Approximate values: calculated results with some random noise added.

Evaluating the vacancy formation energy (E_vf) for migration of the Zr_Al–Vac_Al pair in Al (aluminum) with approximate r2SCAN gives 1.0 eV.
In approximate r2SCAN, the vacancy formation energy (E_vf) associated with migration of the Mg_Cu–Vac_Cu pair in Cu (copper) is about 1.21 eV.
Method: approximate r2SCAN; property: vacancy formation energy (E_vf); structure: migration of the Ru_Pt–Vac_Pt pair in Pt (platinum) (remark: The final single points moved r2SCAN's barrier by -0.27 eV, so it depends on the k-points, or on which electronic state a run finds); value: 1.2 eV.
Modelling Ga migration by the vacancy mechanism in Ni (Fm-3m, fcc, on Ni's site, paired with a vacancy of Ni) with approximate r2SCAN, one finds that the vacancy formation energy (E_vf) is about 1.1 eV.
Result for migration of the Re_Rh–Vac_Rh pair in Rh (rhodium metal), approximate r2SCAN level, vacancy formation energy (E_vf): 1.6 eV.
With exchange and correlation described by approximate r2SCAN, the vacancy formation energy (E_vf) for migration of the Sn_Al–Vac_Al pair in Al (aluminum) is about 0.66 eV.
When W migration by the vacancy mechanism in Ta (Im-3m, bcc, on Ta's site, paired with a vacancy of Ta) is treated with approximate r2SCAN, the vacancy formation energy (E_vf) is about 3.22 eV.
Result for migration of the Cu_Ni–Vac_Ni pair in Ni (nickel), approximate r2SCAN level, vacancy formation energy (E_vf): about 1.2 eV.
The short answer is that the approximate r2SCAN vacancy formation energy (E_vf) for migration of the Sn_Pt–Vac_Pt pair in Pt (platinum) is 0.7 eV.
With exchange and correlation described by approximate r2SCAN, the vacancy formation energy (E_vf) for Ni migration by the vacancy mechanism in Au (Fm-3m, fcc, on Au's site, paired with a vacancy of Au) (remark: 2 of the search's elastic bands or relaxations gave no result, which could hide a lower path) is 0.8 eV.
The approximate r2SCAN result for the vacancy formation energy (E_vf) of migration of the Cr_Ag–Vac_Ag pair in Ag (silver) is 0.92 eV.
Turning to migration of the Ag_Ta–Vac_Ta pair in bcc tantalum (Im-3m), the approximate r2SCAN vacancy formation energy (E_vf) amounts to 2.97 eV.
If you need the vacancy formation energy (E_vf) for migration of the Nb_Ta–Vac_Ta pair in bcc tantalum (Im-3m), approximate r2SCAN gives about 3.16 eV.
For the vacancy formation energy (E_vf) of Cu migration by the vacancy mechanism in Al (Fm-3m, fcc, on Al's site, paired with a vacancy of Al), approximate r2SCAN yields about 1.04 eV.
Based on approximate r2SCAN, the vacancy formation energy (E_vf) for migration of the Zr_Al–Vac_Al pair in Al (aluminum) is estimated at about 0.37 eV.
For the vacancy formation energy (E_vf) of migration of the Ru_Ag–Vac_Ag pair in Ag (silver), approximate r2SCAN yields 0.9 eV.
The value we adopt for the approximate r2SCAN vacancy formation energy (E_vf) of Sn migration by the vacancy mechanism in Au (Fm-3m, fcc, on Au's site, paired with a vacancy of Au) is about 0.35 eV.
Within approximate r2SCAN, the vacancy formation energy (E_vf) for migration of the Mo_Nb–Vac_Nb pair in Nb (niobium) comes to about 2.7 eV.
